Formula & Space group & Functional & ρλ along the worst axis [×10⁻¹⁶ Ω m²] \\
\hline
Zn5Si & Cm & ML-r2SCAN & 13.0 \\
Sc2Mg2CuAu2Zn & P-4m2 & ML-r2SCAN & 11.6 \\
Ca4InRh & C2/c, #15 & ML-r2SCAN & 52 \\
Cu14HfMg8NiY2 & P4/mmm, #123 & ML-r2SCAN & 19.2 \\
Ga5Hf6Mo2Sn & P4, #75 & ML-r2SCAN & 38.0 \\
As2AuSb & C2/m, #12 & ML-r2SCAN & 16.3 \\
Zr5Mn3NbZn & R-3m & ML-r2SCAN & 28.4 \\
Ta4NiAs & I422 & ML-r2SCAN & 24.6 \\